cubic AsInV6 (Pm-3, No. 200), (100) slab by an ML model of the study of adsorption in HSE06 (starting from r2SCAN+rVV10's structures) -> adsorption energy of CO by HSE06 -3.08 eV
face-centered cubic Cd, (111) slab by ML-RPBE -> adsorption energy of O by RPBE 1.40 eV
rhombohedral Be9Nb2Ta (R-3m, No. 166), (02-21) slab by an ML model of the study of adsorption in HSE06 (starting from r2SCAN's structures) -> adsorption energy of OH by HSE06 -2.03 eV
rhombohedral Al10Au4Mn2Re3Tm2 (R-3m, No. 166), (10-17) slab by an ML model of the study of adsorption in HSE06 (starting from r2SCAN+rVV10's structures) -> adsorption energy of CO by HSE06 -2.14 eV
monoclinic Ba3O40Pd20 (Cm, No. 8), (20-1) slab by ML-RPBE -> adsorption energy of H by RPBE -1.86 eV
trigonal CuIr (P-3m1, No. 164), (0001) slab by ML-RPBE -> adsorption energy of H by RPBE -0.18 eV
orthorhombic B3Co3Fe4Lu2 (Cmmm, No. 65), (100) slab by ML-RPBE -> adsorption energy of O by RPBE -1.95 eV
hexagonal Hf2NPb (P63/mmc, No. 194), (10-10) slab by ML-RPBE -> adsorption energy of O by RPBE -1.75 eV